Values estimated by a neural network (not first-principles results):

ML-r²SCAN+rVV10 gives the S₂SbSe₂Tl₃(01-11) surface (No. 156) (from the bulk band edges) an electron affinity χ of 4.0 eV.
ML-HSE predicts that the CoH₂NaO₃(2 1 0) surface (No. 33) (from the bulk band edges) has an electron affinity χ of 2.6 eV.
ML-r²SCAN predicts that the H₃RbZn(11-26) surface (No. 166) (from the bulk band edges) has an electron affinity χ of 1.3 eV.
ML-HSE gives the C₇H₁₂Li₂O₁₁Se(0 0 1) surface (No. 2) (from the bulk band edges) an electron affinity χ of 2.3 eV.
ML-r²SCAN predicts that the AgInS₄Sn(1 0 1) surface (No. 82) (from the bulk band edges) has an electron affinity χ of 4.9 eV.
ML-r²SCAN+U gives the CoF₆Hf(01-12) surface (No. 166) (from the bulk band edges) an electron affinity χ of 4.0 eV.
ML-r²SCAN gives the Ga₂InN₃(1 0 0) surface (No. 36) (from the bulk band edges) an electron affinity χ of 4.2 eV.
ML-r²SCAN predicts that the (110) surface of Pr2SiB2O8 (Pbcn) (from the bulk band edges) (remark: 4f levels left out) has an electron affinity χ of 1.0 eV.
ML-r²SCAN predicts that the GaO₄Ta(3 0 -1) surface (No. 12) (from the bulk band edges) has an electron affinity χ of 3.1 eV.
ML-r²SCAN gives the BInNa₂Se₄(1 0 2) surface (No. 82) (from the bulk band edges) an electron affinity χ of 3.0 eV.
ML-HSE predicts that the GeP₄SnZn₂(1 0 1) surface (No. 82) (from the bulk band edges) has an electron affinity χ of 3.5 eV.
ML-r²SCAN predicts that the Fr₂In₂O₁₆Se₆(0 1 2) surface (No. 2) (from the bulk band edges) has an electron affinity χ of 2.5 eV.
ML-HSE predicts that the GdO₁₂P₄Rb(1 2 1) surface (No. 14) (from the bulk band edges) has an electron affinity χ of 2.1 eV.
ML-r²SCAN gives the (110) surface of Bi3(SeO6)(CoO3) (I-43m) (from the bulk band edges) an electron affinity χ of 4.3 eV.
ML-r²SCAN predicts that the Al₂MoO₆(10-10) surface (No. 162) (from the bulk band edges) has an electron affinity χ of 5.6 eV.
ML-HSE predicts that the (12-2) surface of SrYInS4 (P21/m) (from the bulk band edges) has an electron affinity χ of 3.3 eV.
ML-r²SCAN predicts that the CaSn₂Sr₃(0 1 0) surface (No. 72) (from the bulk band edges) has an electron affinity χ of 2.1 eV.
ML-r²SCAN+rVV10 gives the Cd₄MgS₅(0001) surface (No. 160) (from the bulk band edges) an electron affinity χ of 4.2 eV.
ML-r²SCAN+rVV10 predicts that the Eu₂GaLiS₅(1 0 0) surface (No. 36) (from the bulk band edges) has an electron affinity χ of 5.1 eV.
ML-r²SCAN+rVV10 predicts that the ClSe₂Tl₅(1 1 2) surface (No. 140) (from the bulk band edges) has an electron affinity χ of 3.4 eV.
ML-r²SCAN gives the CaMg₂N₂(0001) surface (No. 164) (from the bulk band edges) an electron affinity χ of 0.4 eV.
ML-r²SCAN+U predicts that the C₉H₁₀N₄O(-1 1 1) surface (No. 2) (from the bulk band edges) has an electron affinity χ of 2.6 eV.
ML-r²SCAN+rVV10 gives the Na₂SiTe₄Zn(1 1 2) surface (No. 82) (from the bulk band edges) an electron affinity χ of 3.4 eV.
ML-HSE predicts that the (11-20) surface of Mg2TmTaO6 (R3) (from the bulk band edges) (remark: 4f levels left out) has an electron affinity χ of 1.9 eV.